Rough figures, taken from calculations and perturbed at random

With approximate hybrid DFT (HSE06), we obtain for a missing oxygen atom complexed with interstitial hydrogen (v_O–Hᵢ) in monoclinic HfO₂ a binding energy (positive if they attract) (v_O(0) + H_i(-1) → v_O–H_i(-1)) of 0.91 eV.